Crystal; Symmetry; Theory; Young's modulus [GPa]
tetragonal Ca2Ni4Sb2AsN; I4mm, no. 107; ML-r²SCAN; 99
orthorhombic LaPd5Si2; Immm, no. 71; ML-r²SCAN; 136
tetragonal Zn2CO4; I-42m, no. 121; ML-r²SCAN; 56
SrMgO2; P3121; ML-r2SCAN+rVV10; 110